The numbers that follow are not calculations or measurements: all are machine-learned estimates of what the specified method would give. Some random noise has been added.

Entry for a single Te atom replacing Si at the buried interface of LaB6-covered Si(111) (remark: an idealized interface): ML-predicted r2SCAN dopant segregation energy (positive if the dopant prefers the semiconductor interior to every interface site) = -1.64 eV.
We report the ML-predicted HSE06 binding energy (neutral pair relative to its separate neutral parts, positive if bound) for the nearest-neighbour configuration of a single Au interstitial and Zr on the Si sublattice in Si as 2.61 eV.
Note that the ML-predicted HSE06 binding energy of the added interstitial for one Mo atom in an interstitial position held at the P2V complex in silicon (remark: all defects neutral) is 2.7 eV.
Evaluating the interface segregation energy (referenced to the dopant inside the semiconductor, negative if the best interface site attracts it) for an extra Zr atom between lattice sites at the Si(110) face beneath a layer of Ta5B6 (remark: an idealized interface) with ML-predicted r2SCAN gives about -2.2 eV.
Here the interface segregation energy (referenced to the dopant inside the semiconductor, negative if the best interface site attracts it) for Ga on the Si sublattice at the junction of amorphous Mg0.8Al0.2O1.1 and Si(001) (remark: an idealized interface; a learned potential made the glass) is given by ML-predicted r2SCAN as 0.2 eV.
At the ML-predicted HSE06 level, the pair stabilization energy (energy saved by combining two neutral defects into a neutral complex) for H occupying one Si site with a single O interstitial as its nearest neighbour in SiGe, ordered as zinc blende (the real alloy is random) is about 1.46 eV.
The ML-predicted HSE06 data give the neutral-state binding energy for Ni occupying one W site directly beside the Co-on-W substitution in monolayer WS2 as 1.5 eV.
The relaxed work of separation for a film of Mg(0001) on TiC(001) (rock salt structure) with 1.17 ML of O at the interface (remark: this method has passed no lab check, and failed one on pairs that react), according to ML-predicted r2SCAN+rVV10, is 0.4 J/m2.
This section concerns a defect pair in silicon with a substitutional Cl atom next to interstitial Fe (remark: all defects neutral), whose defect-defect binding energy in ML-predicted HSE06 is 2.31 eV.
What does ML-predicted HSE06 give for the association energy (energy released on pairing, with all species neutral) of a defect pair in SiGe (F-43m) with an interstitial Ru atom next to the Y-on-Si substitution? 2.2 eV.
When substitutional Te on the Ge site at an interface site in the NiSi/Ge(110) stack (remark: an idealized interface) is treated with ML-predicted r2SCAN, the segregation energy (energy change on moving the dopant from inside the semiconductor to its most stable interface site) is -2.0 eV.
Turning to Ga at a site normally held by Al paired with the Mn_Al substitutional defect at nearest-neighbour distance in wurtzite AlN, the ML-predicted HSE06 binding energy (drop in energy from two distant neutral defects to one neutral pair) amounts to 1.17 eV.
With the ML-predicted HSE06 functional, the trapping energy (energy released when the neutral cluster binds one more neutral interstitial) for the defect in Si made by adding an interstitial Ni atom to a vacancy decorated with one Ga on adjacent substitutional sites works out to about 3.33 eV.
Estimated work of separation for an overlayer of Sb(0001) on MoO2(010) (tugarinovite structure) with B at 0.29 monolayer coverage at the buried interface (remark: this method has passed no lab check, and failed one on pairs that react) (ML-predicted r2SCAN+rVV10): 0.2 J/m².
ML-predicted r2SCAN puts the relaxed work of separation (cost per unit area of detaching the film, with the impurity on the more favourable face) for a film of Pd(111) on SrSnO3(001) (orthorhombic perovskite structure) with S at 5.4 atoms per nm² at the interface (remark: not checked against measurements) at 0.4 J/m².
ML-predicted HSE06 neutral complex binding energy for the nearest-neighbour pair of the W interstitial and a single P atom replacing Ge in germanium: about 0.41 eV.
If ML-predicted HSE06 is used for the nearest-neighbour pair of In on the Ge sublattice and an interstitial Hf atom in SiGe, ordered as zinc blende (the real alloy is random), the resulting pair binding energy (neutral charge states, negative if unbound) is 1.9 eV.
With the ML-predicted HSE06 functional, the total vacancy-dopant binding energy for a complex of one vacancy and two In and one P on adjoining lattice sites in Ge (remark: all defects neutral) works out to about 3.4 eV.
